A fitted model's guesses (not first-principles results)

* InF2(BF4) (space group #176): ML-r2SCAN+rVV10 shear modulus 19 GPa